At the ML-DFT-r2SCAN level, ordered In$_{0.25}$Al$_{0.75}$Sb in I$\bar{4}$2m shows a r2SCAN-calculated ε$_{inf}$ of 11.0.

At the ML-r²SCAN and r²SCAN+rVV10 level, MgSr$_{2}$Se$_{3}$ in P1 shows an ion-clamped dielectric constant of 4.75.

At the ML-DFT-r2SCAN level, Mg$_{2}$Ti$_{7}$O$_{16}$ in R$\bar{3}$ shows an ion-clamped dielectric constant of 5.90.

At the ML-DFT-r2SCAN level, Li$_{2}$PdTeO$_{6}$ in R3 shows a r2SCAN-calculated ε$_{inf}$ of 5.31.

At the ML-DFT-HSE06 level, KUO2(NO3)3 in R-3c shows an ion-clamped dielectric constant of 2.29.

At the ML-HSE06, on the structure from r²SCAN+U level, KSrGdMo3O12 in C2 shows an ion-clamped dielectric constant of 3.44.

At the ML-DFT-HSE06 level, Cs$_{5}$KAtCl$_{6}$ in Pnna shows an ion-clamped dielectric constant of 2.55.

According to ML-DFT-HSE06, Ca8Ga6Si2O19 in P-1 has an ion-clamped dielectric constant of 3.41.

At the ML-HSEsol level, EuDy$_{2}$V$_{2}$ZnO$_{9}$ in Cc shows an ion-clamped dielectric constant of 5.64.

At the ML-r²SCAN and PBEsol+U level, LiCoS$_{2}$ in P$\bar{3}$m1 shows an ion-clamped dielectric constant of 12.8.

At the ML-DFT-HSE06 level, KRb₂Fe₃Br₁₂ in P4/mnc shows an ion-clamped dielectric constant of 3.34.

According to ML-DFT-HSE06, BaCa$_{2}$Sc$_{6}$O$_{12}$ in P$\bar{6}$ has an ion-clamped dielectric constant of 4.00.